# Surrogate-model predictions for known or invented materials

With ML-r2SCAN meta-GGA, we obtain for an isolated V impurity in face-centered cubic Pt a solution energy relative to the elemental solute of -2.62 eV. With ML-r2SCAN meta-GGA, we obtain for a dilute Zn solute in Mo (Im-3m) a solution energy relative to the elemental solute of 0.47 eV.